These calculated values have been blurred a little, so none is exact

According to approximate DFT-HSE06, the N_Si-Nᵢ associate in silicon (Si) has an association energy (Fermi energy at the conduction band edge, isolated defects minus complex) of 1.83 eV.